Properties predicted by machine learning for possibly hypothetical materials (not calculations)

We ran ML-r2SCAN with HSE06 band edges on a vacant Se site in CdMg$_{3}$Se$_{4}$ (P$\bar{4}$3m, no. 215) (growth conditions giving the lowest defect formation energy) (remark: further charges may be stable) and found that its formation energy in the -1 charge state with the Fermi level at the valence band maximum is 5.67 eV.

When CsCuTiTe3 (Cmcm) is calculated with ML-r2SCAN+rVV10, the lowest plasmon excitation energy is 12.1 eV.

When Fe$_{3}$Co$_{3}$Ni$_{2}$TeSe (P3m1, no. 156) is calculated with ML-r²SCAN, the absolute value of the spin polarization at E$_{F}$ is 31.5 %.

When Nb$_{3}$Cd$_{2}$CoTe$_{5}$S$_{10}$ (P3m1, no. 156) is calculated with ML-r2SCAN+rVV10, the energy change from FM to the most stable non-FM ordering is -1 meV per magnetic atom.